Li4Cd2P2Se (P-3m1, #164), at 300 K by ML-DFT-r2SCAN -> lattice thermal conductivity along [001] 1.53 W/m-K
Rb4Y3PuO8 (R-3m, #166), at 300 K by ML-DFT-r2SCAN -> lattice thermal conductivity along [001] 3.10 W/m-K